Estimates, from a fitted model

The ML-estimated thermal expansion coefficient shown by NiB2 is 8 10⁻⁶/K.